A fitted model's guesses for materials that may not exist.

1. Li2ZnCrRe2B6P12 (P31m): ML-DFT (r2SCAN) isotope-pure κ_ph at T = 300 K, averaged over directions (BTE, r2SCAN) 11.3 W/m·K
2. Zn2ZrO4 (P4322): ML-DFT (r2SCAN) isotope-pure κ_ph at T = 300 K, averaged over directions (BTE, r2SCAN) 4.1 W/m·K
3. C14H9BrN2 (P21), at 300 K: ML-DFT (r2SCAN) isotopically pure lattice thermal conductivity 1.35 W/m·K
4. ZnAl2SiN4 (I-42m): ML-r²SCAN+rVV10 isotope-pure κ_ph at T = 300 K, averaged over directions (BTE, r2SCAN) 81 W/m·K
5. CuBe2GaS4 (I-42m), at a temperature of 300 K: ML-DFT (r2SCAN) isotopically pure lattice thermal conductivity 20.2 W/m·K
6. Cd7Ga2Sb2Te3Se4 (R3m), temperature: 300: ML-DFT (r2SCAN) isotope-pure κ_ph at T = 300 K, averaged over directions (BTE, r2SCAN) 3.5 W/m·K
7. Lu2Si2O7 (C2/c): ML-DFT (r2SCAN) isotope-pure κ_ph at T = 300 K, averaged over directions (BTE, r2SCAN) 7.3 W/m·K
8. CaFeAs2O7 (P-1), at a temperature of 300 K: ML-r²SCAN+U isotopically pure lattice thermal conductivity 1.91 W/m·K